# Values estimated by a neural network for known or invented materials (not calculations)

When Zr7Pb3C4H4 in P-3m1 is calculated with ML-DFT-r2SCAN, the estimated Eg is 0.00 eV.
We ran ML-r2SCANh on rhombohedral HfYLi2N3 in R3m and found that its estimated Eg is 2.58 eV.
We ran ML-r2SCAN+rVV10 on orthorhombic AuNS2Cl4 in Pnma and found that its estimated Eg is 1.62 eV.
We ran ML-DFT-r2SCAN on hexagonal PbCuZn5Dy2Ca4 in P-6m2 (remark: 4f levels left out) and found that its estimated Eg is 0.00 eV.